Machine-learning estimates, not calculations

When MnPt(101)/Sr<sub>2</sub>ZnN<sub>2</sub>(001) is calculated with surrogate r²SCAN+rVV10 (remark: this method failed a lab check: work of separation), the W<sub>sep</sub> is 1.22 J m-2.
When Pm-3m TiRu(111) on Pmmn Ag3Sn(001) is calculated with surrogate r²SCAN+rVV10, the W<sub>sep</sub> is 3.27 J m-2.
When LaNi<sub>2</sub>(100)/SrO(100) is calculated with surrogate r²SCAN+rVV10 (remark: this method failed a lab check: work of separation), the W<sub>sep</sub> is 1.28 J m-2.
We ran surrogate r²SCAN+rVV10 on Be(10-10)/Pt<sub>2</sub>Si(112) and found that its W<sub>sep</sub> is 3.16 J m-2.
When WB<sub>2</sub>(10-12)/InF<sub>3</sub>(0001) is calculated with surrogate r²SCAN+rVV10 (remark: this method failed a lab check: work of separation), the W<sub>sep</sub> is 1.2 J m-2.
We ran surrogate r²SCAN+rVV10 on Ru(0001)/BaTiF<sub>6</sub>(11-20) (remark: this method failed a lab check: work of separation) and found that its W<sub>sep</sub> is 0.53 J m-2.
When Al-terminated LiAlO<sub>2</sub>(101) covered by Be(0001) is calculated with surrogate r²SCAN+rVV10 (remark: this method failed a lab check: a work of adhesion's change between two substrates), the W<sub>sep</sub> is 1.12 J m-2.
We ran surrogate r²SCAN+rVV10 on Zr(0001) on N-ended TaN(0001) (tungsten carbide structure) (remark: this method has passed no lab check, and failed one on pairs that react) and found that its W<sub>sep</sub> is 6.9 J m-2.
When Cu<sub>3</sub>Au(100)/ZrSi<sub>2</sub>(010) is calculated with surrogate r²SCAN+rVV10, the W<sub>sep</sub> is 4.3 J m-2.
When Ta<sub>2</sub>GaC(0001)/TiTc(111) is calculated with surrogate r²SCAN+rVV10, the W<sub>sep</sub> is 4.89 J m-2.
We ran surrogate r²SCAN+rVV10 on I4/mcm CoSn2(110) on I4/mcm Hf2Ge(112) and found that its W<sub>sep</sub> is 3.05 J m-2.
We ran surrogate r²SCAN+rVV10 on MnPd(001)/V<sub>5</sub>Si<sub>3</sub>(100) and found that its W<sub>sep</sub> is 4.1 J m-2.
We ran surrogate r²SCAN+rVV10 on Tb<sub>2</sub>O<sub>2</sub>Te(101)/Si(110) and found that its W<sub>sep</sub> is 1.19 J m-2.
When ScPdSb(110)/KPrTe<sub>2</sub>(10-14) is calculated with surrogate r²SCAN+rVV10, the W<sub>sep</sub> is 0.83 J m-2.
When BaMg<sub>2</sub>Sb<sub>2</sub>(0001)/CaO(100) is calculated with surrogate r²SCAN+rVV10, the W<sub>sep</sub> is 0.78 J m-2.
We ran surrogate r²SCAN+rVV10 on Y<sub>2</sub>C(10-14)/V<sub>2</sub>C(110) and found that its W<sub>sep</sub> is 3.05 J m-2.
When R-3c NdAlO3(10-14) on Fm-3m PrN(100) is calculated with surrogate r²SCAN+rVV10, the W<sub>sep</sub> is 1.09 J m-2.
When ScPt<sub>3</sub>(100)/AgCuS(110) is calculated with surrogate r²SCAN+rVV10 (remark: this method failed a lab check: work of separation), the W<sub>sep</sub> is 2.3 J m-2.
When HfRu(110)/SrTl(100) is calculated with surrogate r²SCAN+rVV10, the W<sub>sep</sub> is 2.23 J m-2.
We ran surrogate r²SCAN+rVV10 on P4mm PbTiO3(100) on Fm-3m HgF2(110) and found that its W<sub>sep</sub> is 1.55 J m-2.
We ran surrogate r²SCAN+rVV10 on InS(100)/Bi<sub>2</sub>S<sub>3</sub>(100) and found that its W<sub>sep</sub> is 0.32 J m-2.
We ran surrogate r²SCAN+rVV10 on CuInSe<sub>2</sub>(110)/KTbS<sub>2</sub>(10-14) and found that its W<sub>sep</sub> is 0.5 J m-2.
When LaCuO<sub>3</sub>(10-14)/Ru<sub>5</sub>Si<sub>3</sub>(010) is calculated with surrogate r²SCAN+rVV10, the W<sub>sep</sub> is 3.47 J m-2.
When Fm-3m Ca(110) on I-4 Ni3P(101) is calculated with surrogate r²SCAN+rVV10, the W<sub>sep</sub> is 2.72 J m-2.